Approximate values: calculated results with some random noise added.

The short answer is that the approximate r²SCAN lowest site segregation energy ΔE$_{seg}$ for Hf dissolved in Co (hcp) at 600 K is about -0.6 eV.
For the lowest site segregation energy ΔE$_{seg}$ for Mn-doped Rh at 550 K, the approximate r²SCAN value is 0.1 eV.
Our approximate r²SCAN estimate of the lowest site segregation energy ΔE$_{seg}$ for Ir in Ag at 550 K is -0.01 eV.
Within approximate r²SCAN, the lowest site segregation energy ΔE$_{seg}$ for N-doped Al at 700 K comes to about -0.52 eV.
Applied to Zr-doped Pd at 850 K, approximate r²SCAN gives the lowest site segregation energy ΔE$_{seg}$ as about 0.0 eV.
Approximate r²SCAN puts the lowest site segregation energy ΔE$_{seg}$ for Al in Ni at 650 K at -0.35 eV.
